Estimates, from a fitted model

For each compound: ML-estimated average atomic volume [Å^3]; ML-estimated formation enthalpy [eV per atom]; ML-estimated α_L [10⁻⁶/K]
Al2SbSe4 26.6 -0.79 14.3
Cs2Sn0.6Ge1.4S5 30.9 -0.97 23.9
La0.7Y0.3CoO3 11.03 -2.59 10.7
W2P 14.28 -0.26 7.2
Rb2Si3HfO9 14.73 -3.16 10.1
Sn3CoNd (No. 107) 22.6 -0.50 14.4
GaH10N2O4F2 8.17 -1.16 24.0
MnLaSbSe 27.2 -1.27 12.8
CsHgC3N3 24.6 0.18 24.1
Zn4Sm8Sr5O21 14.04 -3.21 12.5
Mo2FeNO8F4 14.00 -1.81 16.8
ZrH12N6Br3C2 12.47 -0.41 27.9
AlSm3O6 (No. 36) 13.97 -3.75 9.3
LaNaP2S6 22.7 -1.17 17.3
TiTeS 23.0 -1.13 16.0
Ge0.19TePb0.81 32.1 -0.32 20.6
Fe2H12C5N2O18 9.81 -1.10 21.4
Bi5SnH8Cl3NO 18.45 -0.40 23.5
NaPH3NSe3 18.74 -0.43 25.6
Mn2H5C3Cl2O2F5 13.12 -1.42 21.0
Ag2RbSbSe4 29.2 -0.42 19.4
MgB2F8 12.09 -3.32 22.8
MnC6O2N4H5S 12.32 -0.29 19.8
NaH6Se6 18.76 -0.21 30.0
Sm2VO8P 13.09 -3.23 5.3
Ta3Gd7O18 13.53 -3.65 8.7
NaMgP2H5C2O6 10.22 -1.60 19.4
PPd2 14.28 -0.52 14.2
Sb1.94V0.06O3 16.54 -1.49 13.5
Sr4Al2H22CO20 9.45 -1.78 21.2
Cr2KNdO8 (No. 14) 15.14 -2.34 15.0
Li3Si3SnO9F (No. 12) 11.48 -2.82 10.8